Estimates for ideal, clean interfaces

formula, method, remark, work of separation [J/m²]
SrNbO3(010) on top of monoclinic Al2O3(100), ML-r2SCAN+rVV10, this method failed a lab check: work of separation, 1.83
Pb(100) on top of Nb2B3(010), ML-r2SCAN+rVV10, -, 2.44
AlP(111)B on top of CaI2(0001), ML-r2SCAN+rVV10, -, 0.21
HfSi2(021) on top of MnPd(110), ML-r2SCAN+rVV10, -, 3.18
Pd(111) on top of MnF2(110), ML-r2SCAN+rVV10, this method failed a lab check: work of separation, 0.75
P63/mmc Nb4AlC3(0001) on Pm-3n Nb3Pt(111), ML-r2SCAN+rVV10, -, 4.13
Fm-3m NbC(100) on Pm-3m TmIn3(111), ML-r2SCAN+rVV10, -, 1.64
RuAl2(001) on top of Fe3Al2Si3(001), ML-r2SCAN+rVV10, -, 3.25
Ru(0001)/TiB(101) (FeB structure) interface, ML-r2SCAN+rVV10, "this method has passed no lab check, and failed one on pairs that react", 4.64
TaO2(110) on top of Cu2ZnSiTe4(110), ML-r2SCAN+rVV10, this method failed a lab check: work of separation, 0.94
Pd4S(100) on top of AlGa3N4(010) [wurtzite (11-20)], ML-r2SCAN+rVV10, this method failed a lab check: work of separation, 2.47
SrPd2(100) on top of YPo(100), ML-r2SCAN+rVV10, -, 1.57